Machine-learning estimates (not calculations).

crystal, space group, system, method, remark, result
"a-Ba–Ta–Zr–O (18.4 at.% Ba, 11.6 at.% Ta, 7.5 at.% Zr and 62.5 at.% O)", -, -, ML-r2SCAN+rVV10, a learned potential made the glass, Young's modulus (Y) 58 GPa
La2ScZn2Ir4Pt2, "Cm, #8", "Ir–Pt antisite pair, charge: 0", ML-r²SCAN, -, formation energy of a pair of neighbouring anti-site defects -0.17 eV